CuLiAc2S4 (Cmcm) by ML-r2SCAN shifted to the HSE06 gap → optical birefringence at 589 nm 0.086
Hf3NbTe8 (R-3m) by ML-DFT (r2SCAN) → cohesive energy (E_coh) 4.51 eV/atom